Approximate values from a learned model for real and hypothetical materials (not simulated directly).

Crystal, Method, Interface energy [J/m²]
ErSi deposited on β-Ga2O3(-201), ML-r2SCAN meta-GGA, -4.7
"Yb3Ge5 deposited on Si(110), with segregated Ga", ML-r2SCAN meta-GGA, 0.7
PtBi2 on GaAs(001), ML-r2SCAN meta-GGA, 0.8
TiCu2Al on ZnTe(001), ML-r2SCAN meta-GGA, 1.0
CuS deposited on GaAs(001), ML-r2SCAN meta-GGA, 0.4
RuGa deposited on Ga2AsSb(001), ML-r2SCAN meta-GGA, 0.7
HfIr3 on InGaP2(110), ML-r2SCAN meta-GGA, 0.4
TiFe deposited on AlSb(001), ML-r2SCAN meta-GGA, 1.0